ML estimates:

Task: estimate the ML-r2SCAN result for Ir$_4$N (R$\bar{3}$m, No. 166).
Answer: cohesive energy per atom 6.5 eV per atom

Task: estimate the ML-r2SCAN result for GaZnAuAg (P$\bar{6}$m2, No. 187).
Answer: stiffness matrix element C$_{11}$ 150 GPa

Task: estimate the ML-r2SCAN result for CrCsPH (P3m1, No. 156) (temperature: 300 K).
Answer: lattice thermal conductivity κ$_L$ 6 W/m-K

Q: What does ML-r2SCAN give for RhSrGe$_3$ (P4/nmm, No. 129)?
A: The R(550 nm) is 56 %.